Estimated by a model fitted to DFT

ML-HSE06 gives Sr on Hf's site next to interstitial Cr in monoclinic HfO2 a binding energy (positive if they attract) (Fermi level at the host's own trapped hole's level) of -0.55 eV.